Calculated results with some random noise added

* corundum (Al<sub>2</sub>O<sub>3</sub>), Si<sub>Al</sub>-Ti<sub>Al</sub>: approximate HSE06 pairing energy for E<sub>F</sub> at midgap (positive means attraction) 0.2 eV
* 4H-SiC, Al<sub>Si</sub>-Al<sub>Si</sub>: approximate HSE06 pairing energy for (Al<sub>Si</sub>–Al<sub>Si</sub>) (q = -1) from Al<sub>Si</sub> (q = -1) + Al<sub>Si</sub> (q = 0) (positive means attraction) 0.29 eV
* α-GaN, As<sub>N</sub>-Ca<sub>Ga</sub>: approximate HSE06 (remark: As_N–Ca_Ga can rearrange into a lower defect) pairing energy for (As<sub>N</sub>–Ca<sub>Ga</sub>) (q = +2) from As<sub>N</sub> (q = +1) + Ca<sub>Ga</sub> (q = +1) (positive means attraction) 1.39 eV
* monoclinic HfO<sub>2</sub> in P2<sub>1</sub>/c, No. 14, Al<sub>Hf</sub>-Cu<sub>i</sub>: approximate HSE06 pairing energy for (Al<sub>Hf</sub>–Cu<sub>i</sub>) (q = +2) from Al<sub>Hf</sub> (q = 0) + Cu<sub>i</sub> (q = +2) (positive means attraction) 1.48 eV
* monoclinic ZrO<sub>2</sub> in P2<sub>1</sub>/c, No. 14, Hf<sub>Zr</sub>-Y<sub>Zr</sub>: approximate HSE06 trap level E<sub>t</sub> − E<sub>v</sub> (1-/0) 0.51 eV
* InGaZnO<sub>4</sub> in P2/m, No. 10, Hf<sub>In</sub>-V<sub>Zn</sub>, an ordered alloy: approximate HSE06 (remark: the host may rearrange around v_Zn(0)) pairing energy for neutral defects (positive means attraction) 2.68 eV
* β-Ga<sub>2</sub>O<sub>3</sub>, Hf<sub>Ga</sub>-Li<sub>Ga</sub>: approximate HSE06 trap level E<sub>t</sub> − E<sub>v</sub> (0/1+) 0.64 eV
* diamond-cubic Si in Fd-3m, No. 227, hydrogen interstitial migration, +1 charge state: approximate r²SCAN energy barrier for three-dimensional migration 0.34 eV
* CdTe in F-43m, Zn migration by the interstitial mechanism, zinc-blende, charge +2: approximate HSE06 energy barrier for three-dimensional migration 0.66 eV
* w-AlN, C<sub>N</sub>-O<sub>N</sub>: approximate HSE06 pairing energy for (C<sub>N</sub>–O<sub>N</sub>) (q = +1) from C<sub>N</sub> (q = 0) + O<sub>N</sub> (q = +1) (positive means attraction) -0.47 eV
* alpha-quartz SiO<sub>2</sub> in P3<sub>2</sub>21, No. 154, C<sub>Si</sub>-Sn<sub>Si</sub>: approximate HSE06 (remark: the host may rearrange around C_Si–Sn_Si(-1); the host may rearrange around C_Si–Sn_Si(-2)) trap level E<sub>t</sub> − E<sub>v</sub> (2-/1-) 5.86 eV